Estimates for ideal, clean interfaces

ML-r2SCAN+rVV10 run on hexagonal BaAg5(10-10)/cubic YAg(111) finished: work of separation W_sep = 2.2 J m⁻²
ML-r2SCAN+rVV10 run on Pm-3m YAg(111) on P213 CoSi(110) finished: work of separation W_sep = 2.96 J m⁻²
ML-r2SCAN+rVV10 run on Ga(010) on ZrN(110) (rock salt structure) (remark: this method has passed no lab check, and failed one on pairs that react) finished: work of separation W_sep = 2.43 J m⁻²
ML-r2SCAN+rVV10 run on hexagonal Tl(10-10)/cubic Au(100) finished: work of separation W_sep = 1.72 J m⁻²
ML-r2SCAN+rVV10 run on tetragonal W2B(001)/hexagonal Pt2Si3(10-10) finished: work of separation W_sep = 4.08 J m⁻²
ML-r2SCAN+rVV10 run on orthorhombic AlTaO4(010)/cubic BaS(100) finished: work of separation W_sep = 1.43 J m⁻²
ML-r2SCAN+rVV10 run on I-43d Y2C3(110) on P-4m2 AlInAs2(100) [zincblende (110)] (remark: this method failed a lab check: work of separation) finished: work of separation W_sep = 1.86 J m⁻²
ML-r2SCAN+rVV10 run on cubic LaNi2(111)/cubic Sc3InN(110) finished: work of separation W_sep = 2.62 J m⁻²
ML-r2SCAN+rVV10 run on orthorhombic LaRh(010)/cubic LaPb3(110) finished: work of separation W_sep = 1.62 J m⁻²
ML-r2SCAN+rVV10 run on hexagonal Tc(10-10)/tetragonal ZnSnP2(100) (remark: this method failed a lab check: work of separation) finished: work of separation W_sep = 2.68 J m⁻²
ML-r2SCAN+rVV10 run on I-42d ZnSnAs2(110) on R-3m NaLuS2(10-14) finished: work of separation W_sep = 0.51 J m⁻²
ML-r2SCAN+rVV10 run on Pm-3m TiTc(111) on R-3 CaPdF6(01-12) (remark: this method failed a lab check: work of separation) finished: work of separation W_sep = 5.77 J m⁻²